Estimates, from a fitted model

# ML-estimated total thermal conductivity [W/m·K]
HgTl₂S₄ | 0.63
Ni3Y2Se2 | 4.5
Er₆CdTe₂ | 5.1
Zr₀.₇₉Y₀.₂₁O₁.₉₂₆ | 2.1
YbMg₂N₂ (P-3m1) | 7.7
SnFPbBiS₃ | 0.59
Li₂PbS₃ | 2.1
Rb₂HoLaF₈ | 1.8
Al₃Fe₅O₁₂ | 9
Ni0.97Ru0.03O | 20
Ca₁.₀₀₈Mg₀.₉₈₄Ir₀.₀₀₅Mn₀.₀₀₂₉Ti₀.₀₀₀₂C₂O₆ | 5.8
Rb₂CoO₂ | 1.5
Ca₂.₈₈Fe₀.₀₉Mn₀.₀₂₈₅Cu₀.₀₀₁₅Al₂Si₃O₁₂ | 6.8
Zn3Zr2S7 | 1.6
HfInCo₂ | 29
Na6NiS4 | 1.9
Na₃PO₄ (P-43n) | 2.6
Ca₃GaSb₃ | 1.5
La(InO₂)₃ | 4.3
HfMnSb | 9
AsAu₃Te₄ | 0.8
Be2O6ReTm | 4.2
GePbS₂ | 0.8
Cd0.27Mn0.73Te | 2.0